{"formula": "LiGd3Mn2O9", "sg": "P-3m1", "xc": "ML-r²SCAN+U shifted to the HSE06 gap", "onset of direct absorption at 10 per μm [eV]": 4.21}
{"formula": "Co55Fe35Hf10 glass (at.%)", "xc": "ML-r²SCAN", "remark": "a learned potential made the glass", "mean bond length [Å]": 2.605}